Approximate values from a learned model for real and hypothetical materials (not first-principles results)

With ML-r2SCAN meta-GGA, we obtain for SnSi(011) surface (#58) a work function Φ of 4.49 eV. With ML-r2SCAN meta-GGA, we obtain for BaAgGa2Si(101) surface (#44) a work function Φ of 2.51 eV. With ML-r2SCAN meta-GGA, we obtain for the (001) surface of BaZn3Al2 (Cmcm) a work function Φ of 3.30 eV. With ML-DFT (PBEsol), we obtain for LiAg3(10-12) surface (#194) a work function Φ of 3.95 eV. With ML-r2SCAN+rVV10, we obtain for Sr4La2H2Pd2Au(102) surface (#47) a work function Φ of 2.72 eV. Calculations on the (112) surface of Zr3Ru2Pd (P4/mmm) with ML-r2SCAN meta-GGA yield a work function Φ of 3.87 eV. With ML-r2SCAN meta-GGA, we obtain for the (111) surface of MgPt5Zn4 (P4/mmm) a work function Φ of 4.71 eV. With ML-r2SCAN meta-GGA, we obtain for Nb3MoCo2(100) surface (#227) a work function Φ of 4.08 eV.